# Learned estimates of DFT results for real and hypothetical materials

ML-r2SCAN and r2SCAN+rVV10 predicts that AcK2RbI6 in R3 has an electronic contribution to the dielectric constant of 2.9.
ML-DFT-HSE06 gives VCaF4 in C2/c an electronic contribution to the dielectric constant of 2.2.